tetragonal AlBaMgSn$_2$ (I$\bar{4}$m2, tetragonal) by ML-DFT (r2SCAN) => product of electrical resistivity ρ and carrier mean free path λ 22 ×10⁻¹⁶ Ω m²
Ni(001) on TaSi2(10−11) (C40 structure) by ML-r²SCAN+rVV10 (remark: this method failed a lab check) => contact angle 57 deg